Neural-network predictions for real and hypothetical materials (not calculations).

the NbRh/Ge(001) contact was studied in ML-r2SCAN, where its interface energy per unit area equals 0.41 J/m². AuZn on GaN(10-10) was studied in ML-r2SCAN, where its interface energy per unit area equals 1.17 J/m². Rh on AlP(001) was studied in ML-r2SCAN, where its interface energy per unit area equals -0.69 J/m². the Nb5Si3/InP(001) contact was studied in ML-r2SCAN, where its interface energy per unit area equals 0.61 J/m². Within ML-r2SCAN, the Ni2Si/Ga2AsSb(001) contact is found to have an interface energy per unit area of 1.28 J/m². the VRh/InAlAs2(001) contact was studied in ML-r2SCAN, where its interface energy per unit area equals 0.46 J/m². Within ML-r2SCAN, the Rh2Ge/AlGaN2(10-10) contact is found to have an interface energy per unit area of 1.93 J/m². Within ML-r2SCAN, the Eu/AlN(10-10) contact is found to have an interface energy per unit area of 1.22 J/m². BeAu on AlGaAs2(110) was studied in ML-r2SCAN, where its interface energy per unit area equals 0.83 J/m². the TiCu/ZnO(10-10) contact was studied in ML-r2SCAN, where its interface energy per unit area equals -2.39 J/m². Within ML-r2SCAN, the V2H/SiGe(110) contact is found to have an interface energy per unit area of 0.73 J/m². Within ML-r2SCAN, the Ni3Sb/diamond(110) contact is found to have an interface energy per unit area of 3.82 J/m². the Pt3Zn/c-BN(110) contact was studied in ML-r2SCAN, where its interface energy per unit area equals 3.75 J/m². Within ML-r2SCAN, the ScAl3/Si(111) contact is found to have an interface energy per unit area of 0.87 J/m². the ScZn/AlGaN2(000-1) contact was studied in ML-r2SCAN, where its interface energy per unit area equals -0.55 J/m². Within ML-r2SCAN, the VCoSi/InP(110) contact is found to have an interface energy per unit area of 1.56 J/m².